Calculated results with some random noise added

1. polar orthorhombic HfO2 (space group Pca21), nearest-neighbour pair of the O vacancy and Al substituting for Hf: approximate HSE06 +1/0 charge-state transition energy above the VBM 4.01 eV
2. 4H-SiC, F at a site normally held by C adjacent to interstitial F: approximate HSE06 binding energy with the Fermi level at the valence band's top 2.88 eV